Formula	Method	Remark	Separation work [J/m^2]
film of cubic LaS(100) on cubic Si(100)	ML-r2SCAN+rVV10	this method failed a lab check	1.7
film of monoclinic La2Si2O7(001) on tetragonal Ga2AsP(100) [zincblende (110)]	ML-r2SCAN+rVV10	this method failed a lab check	0.9
film of tetragonal NdOBr(001) on hexagonal InGaO3(0001), coincidence cell 2	ML-r2SCAN+rVV10	this method failed a lab check	0.3
Fm-3m KBr(100) on P42/mnm SnO2(110)	ML-r2SCAN+rVV10	this method failed a lab check	0.6
film of cubic Cu3Au(111) on rhombohedral PdCoO2(0001)	ML-r2SCAN+rVV10	this method failed a lab check	4.2
film of orthorhombic SiSe2(110) on tetragonal OsAl2(110)	ML-r2SCAN+rVV10	this method failed a lab check	0.6
Fm-3m Cu(110) on Fddd TiSi2(111)	ML-r2SCAN+rVV10	this method failed a lab check	3.0
P63/mmc InGaO3(0001) on P42/mnm ZnF2(100)	ML-r2SCAN+rVV10	this method failed a lab check	1.4
film of tetragonal Nb5Se4(100) on rhombohedral CaPtF6(01-12)	ML-r2SCAN+rVV10	this method failed a lab check	1.1
film of cubic Cu3TaSe4(100) on orthorhombic La2TiO5(001)	ML-r2SCAN+rVV10	this method failed a lab check	0.9
Fm-3m CaS(100) on Fm-3m CsF(100), fit 2	ML-r2SCAN+rVV10	this method failed a lab check	0.5
film of cubic CeO2(110) on orthorhombic Ca3SiO(100)	ML-r2SCAN+rVV10	this method failed a lab check	1.8
film of tetragonal Y2BiO2(001) on cubic HfO2(110), coincidence cell 2	ML-r2SCAN+rVV10	this method failed a lab check	1.7
P-6m2 MoC(10-10) on Fm-3m YSb(100)	ML-r2SCAN+rVV10	this method failed a lab check	2.0
film of orthorhombic Ge2ON2(110) on tetragonal CuBSe2(101)	ML-r2SCAN+rVV10	this method failed a lab check	1.1
film of cubic MgPd(100) on cubic CsF(100)	ML-r2SCAN+rVV10	this method failed a lab check	0.5
Pm-3m Ti3AlN(110) on R-3c Al2O3(01-12), fit 2	ML-r2SCAN+rVV10	this method failed a lab check	2.3
P6/mmm ThNi2(10-10) on Pna21 CdP2(100)	ML-r2SCAN+rVV10	this method failed a lab check	2.6
film of orthorhombic YScO3(001) on tetragonal BiOI(001)	ML-r2SCAN+rVV10	this method failed a lab check	0.3
film of cubic NdPt2(100) on hexagonal BN(0001)	ML-r2SCAN+rVV10	this method failed a lab check	0.5
film of cubic KCl(110) on tetragonal Ga2AsP(112) [zincblende (110)], coincidence cell 2	ML-r2SCAN+rVV10	this method failed a lab check	0.4
film of cubic TiC(100) on orthorhombic YFeO3(001)	ML-r2SCAN+rVV10	this method failed a lab check	1.7
film of cubic KMgF3(110) on tetragonal Bi2O2Te(101)	ML-r2SCAN+rVV10	this method failed a lab check	0.4
film of rhombohedral InSe(0001) on tetragonal Bi2O2Se(101)	ML-r2SCAN+rVV10	this method failed a lab check	0.3